Please note that all values here are machine-learned estimates of the indicated method's results, not actual calculations or measurements. Some random noise has been added.

For the best-site segregation energy of interstitial F at the plane of contact between yttrium antimonide and silicon(111) (remark: an idealized interface), ML-estimated r²SCAN yields -3.3 eV.
As for Ge on a host lattice site at the boundary between silicon(001) and a film of MgIn (remark: an idealized interface), the bulk-to-interface transfer energy (dopant energy at the best interface site minus that in the semiconductor) with ML-estimated r²SCAN comes out at -0.2 eV.
The ML-estimated r²SCAN number for the minimum segregation energy (interface minus semiconductor interior, at the most favourable site) of an extra Zr atom between lattice sites where Hf3Si2 meets silicon(111) (remark: an idealized interface) is about -1.9 eV.
For a system consisting of Se on a host lattice site where niobium-tin meets silicon(110) (remark: an idealized interface), the ML-estimated r²SCAN interface segregation energy (referenced to the dopant inside the semiconductor, negative if the best interface site attracts it) is -2.03 eV.
Question: For an interface between zinc and germanium(001) containing In occupying one Ge site (remark: an idealized interface), what is the best-site segregation energy (interface minus semiconductor interior) in ML-estimated r²SCAN? Answer: -0.9 eV.
For an interstitial Zr atom at the interface of erbium antimonide (rock salt) on silicon(110) (remark: an idealized interface), ML-estimated r²SCAN gives the best-site segregation energy (interface minus semiconductor interior) as about -2.5 eV.
The entry for the vanadium interstitial in the interfacial region of YGa6 (relaxed from COD 1523759)/silicon(111) (remark: an idealized interface) records the ML-estimated r²SCAN interfacial segregation energy (energy at the preferred interface site, taking the semiconductor interior as zero) as -1.4 eV.
The predicted segregation energy (negative when the best interface site is more stable than a site inside the semiconductor) for an extra Li atom between lattice sites located at the silicon(111)/tungsten digermanide (MoSi2 type) boundary (remark: an idealized interface), using ML-estimated r²SCAN, is -0.6 eV.
Note that the ML-estimated r²SCAN bulk-to-interface transfer energy (dopant energy at the best interface site minus that in the semiconductor) for interstitial vanadium placed at the CaGe-on-germanium(110) interface (remark: an idealized interface) is -1.13 eV.
Result for Mg on a host lattice site where tantalum meets silicon(110) (remark: an idealized interface), ML-estimated r²SCAN level, best-site segregation energy (interface minus semiconductor interior): about -2.5 eV.
If ML-estimated r²SCAN is used for a single Al atom replacing Ge at the interface of germanium(111) with an overlayer of Ru2Si (remark: an idealized interface), the resulting interface segregation energy (lowest-energy interface site minus semiconductor bulk site) is -1.15 eV.
As for the platinum digermanide/germanium(111) interface with an interstitial Nb atom (remark: an idealized interface), the segregation energy (minimum dopant energy over interface sites minus its energy within the semiconductor) with ML-estimated r²SCAN comes out at about -2.78 eV.
For interstitial Cu placed at the Y5Ge3-on-silicon(001) interface (remark: an idealized interface), the dopant segregation energy expected from ML-estimated r²SCAN is -1.1 eV.
With the ML-estimated r²SCAN functional, the interface segregation energy (referenced to the dopant inside the semiconductor, negative if the best interface site attracts it) for an interface between dimolybdenum carbide (ζ-Fe2N type) and SiGe(001) containing a substitutional As atom (remark: an idealized interface) works out to -0.9 eV.
ML-estimated r²SCAN predicts the solute segregation energy (energy with the dopant at its preferred interface site less that with it in the semiconductor) for La5Si3 on germanium(111) with an interstitial Na atom at the interface (remark: an idealized interface) to be about -1.0 eV.
Next is an interface between ditantalum silicide and silicon(001) containing N on the Si sublattice (remark: an idealized interface), where ML-estimated r²SCAN puts the energy of segregation (dopant at the optimal interface site minus dopant in the semiconductor) at -2.3 eV.
